## Bi6GaGe2 (Immm)
ML-r²SCAN results
ε2 at 5 eV excluding the intraband (Drude) term: 3.45

## Ta6IrZn5 (Cmmm)
ML-r²SCAN results
ε2 at 5 eV excluding the intraband (Drude) term: 10.2

## MoPt4 (C2/m)
ML-r²SCAN results
ε2 at 5 eV excluding the intraband (Drude) term: 6.29

## SrPd4Al2 (P-3m1)
ML-r²SCAN results
ε2 at 5 eV excluding the intraband (Drude) term: 4.02

## Sr10Sn20Ru2Pt15Rh3 (P3m1)
ML-r²SCAN results
ε2 at 5 eV excluding the intraband (Drude) term: 6.75

## Pd3Au3Ti2 (Pmmm)
ML-r²SCAN results
ε2 at 5 eV excluding the intraband (Drude) term: 6.93

## Sc4CoIr2 (R-3m)
ML-r²SCAN results
ε2 at 5 eV excluding the intraband (Drude) term: 11.5

## SrGeSb2 (I4/mcm)
ML-r2SCAN+rVV10 results
ε2 at 5 eV excluding the intraband (Drude) term: 8.7